Surrogate-model predictions

NiSi(001) (Pnma)/GaN(11-20) (P63mc) stack by ML-predicted r2SCAN+rVV10 (remark: this method failed a lab check: work of separation) -> work of separation 2.4 J/m2
Cu(100) (Fm-3m)/ErSb(100) (Fm-3m) stack by ML-predicted r2SCAN+rVV10 -> work of separation 1.91 J/m2
CaZnF4(101) (I41/a)/CaBr2(110) (Pnnm) stack by ML-predicted r2SCAN+rVV10 -> work of separation 0.68 J/m2
Pd2Si(11-21) (P-62m)/Pt3Ge(101) (I4/mcm) stack by ML-predicted r2SCAN+rVV10 -> work of separation 3.15 J/m2
MoSi2(001)–Sb(0001) interface by ML-predicted r2SCAN+rVV10 (remark: this method has passed no lab check, and failed one on pairs that react) -> work of separation 0.95 J/m2
Cu3Al(100) (Pmmn)/YCu5(0001) (P6/mmm) stack by ML-predicted r2SCAN+rVV10 -> work of separation 3.29 J/m2
TiW(111) (Fd-3m) [bcc (111)]/AuZn(111) (Pm-3m) stack by ML-predicted r2SCAN+rVV10 -> work of separation 4.27 J/m2
ErMg(100) (Pm-3m)/LaCu2(10-11) (P6/mmm) stack by ML-predicted r2SCAN+rVV10 -> work of separation 2.17 J/m2
NdCd(100) (Pm-3m)/MoP(10-10) (P-6m2) stack by ML-predicted r2SCAN+rVV10 -> work of separation 2.64 J/m2
TiSe2(0001) (P-3m1)/HfO2(001) (P42/nmc) stack by ML-predicted r2SCAN+rVV10 (remark: this method failed a lab check: work of separation) -> work of separation 0.32 J/m2
CuAu3(110) (Pm-3m)/Ta(110) (Im-3m) stack by ML-predicted r2SCAN+rVV10 -> work of separation 4.11 J/m2
Ibam Ba2ZnSb2(010) on P-421m BaS3(001) by ML-predicted r2SCAN+rVV10 -> work of separation 0.54 J/m2
SrRuO3(010) (Pnma)/SrGa4(101) (I4/mmm) stack by ML-predicted r2SCAN+rVV10 -> work of separation 2.39 J/m2
FeAs2(010) (Pnnm)/B(10-11) (R-3m) stack by ML-predicted r2SCAN+rVV10 -> work of separation 2.6 J/m2
Ge2ON2(110) (Cmc21)/MgBr2(0001) (P-3m1) stack by ML-predicted r2SCAN+rVV10 -> work of separation 0.21 J/m2
PdAs2(110) (Pa-3)/Cu2SnTe3(010) (Imm2) stack by ML-predicted r2SCAN+rVV10 -> work of separation 1.04 J/m2
N-terminated tungsten carbide-structured TaN(10−12)–La(001) interface by ML-predicted r2SCAN+rVV10 (remark: this method has passed no lab check, and failed one on pairs that react) -> work of separation 3.27 J/m2
NiSi2(111) (Fm-3m)/YB6(111) (Pm-3m) stack by ML-predicted r2SCAN+rVV10 -> work of separation 1.73 J/m2
Pm-3m LaCd(110) on Fm-3m Ag(110) by ML-predicted r2SCAN+rVV10 -> work of separation 2 J/m2
KBr(001)–Rh(001) interface by ML-predicted r2SCAN+rVV10 (remark: this method failed a lab check: a work of adhesion's change between two substrates) -> work of separation 0.63 J/m2
TiIr3(110) (Pm-3m)/Sr2Ru3O10(10-1) (C2/m) stack by ML-predicted r2SCAN+rVV10 -> work of separation 4.21 J/m2
Sr4P2O(001) (I4/mmm)/LiCl(100) (Fm-3m) stack by ML-predicted r2SCAN+rVV10 -> work of separation 0.46 J/m2
Ni3S2(01-12) (R32)/BiGaO3(001) (Pcca) stack by ML-predicted r2SCAN+rVV10 (remark: this method failed a lab check: work of separation) -> work of separation 1.28 J/m2
Li(110) (Im-3m)/C(110) (Fd-3m) stack by ML-predicted r2SCAN+rVV10 (remark: this method failed a lab check: work of separation) -> work of separation 2.48 J/m2